a MoRh3 contact to GaN (0001) was studied in ML-r2SCAN meta-GGA, where its interfacial energy equals 1.39 J/m².
Within ML-r2SCAN meta-GGA, PdTe2 on Ga2AsP(001) is found to have an interfacial energy of 0.66 J/m².
Tl on GaSb(001) was studied in ML-r2SCAN meta-GGA, where its interfacial energy equals 0.45 J/m².
Within ML-r2SCAN meta-GGA, a ZrIr3 contact to ZnO (000-1) is found to have an interfacial energy of -0.44 J/m².
Be on InGaP2(001) was studied in ML-r2SCAN meta-GGA, where its interfacial energy equals 1.40 J/m².
a ZrNi2Si2 contact to 4H-SiC (0001) was studied in ML-r2SCAN meta-GGA, where its interfacial energy equals 1.73 J/m².
Within ML-r2SCAN meta-GGA, V3Pt on diamond(001) is found to have an interfacial energy of 3.68 J/m².
Within ML-r2SCAN meta-GGA, an Y2C contact to H-terminated diamond (110) is found to have an interfacial energy of 0.23 J/m².
Within ML-r2SCAN meta-GGA, Ni2Ge on AlGaSb2(110) is found to have an interfacial energy of 0.73 J/m².
Within ML-r2SCAN meta-GGA, a ScB2 contact to CdSe (000-1) is found to have an interfacial energy of -0.01 J/m².
Within ML-r2SCAN meta-GGA, a CrB contact to InAlAs2 (110) is found to have an interfacial energy of 2.13 J/m².
a Pt7Cu contact to InP (110) was studied in ML-r2SCAN meta-GGA, where its interfacial energy equals -0.52 J/m².
a Ta2Co contact to ZnO (10-10) was studied in ML-r2SCAN meta-GGA, where its interfacial energy equals -0.33 J/m².
Within ML-r2SCAN meta-GGA, a RhSn contact to ZnS (001) is found to have an interfacial energy of 1.18 J/m².
Within ML-r2SCAN meta-GGA, a TiP contact to β-Ga2O3 (001) is found to have an interfacial energy of -0.38 J/m².
Within ML-r2SCAN meta-GGA, a PtGa2 contact to BP (110) is found to have an interfacial energy of 1.70 J/m².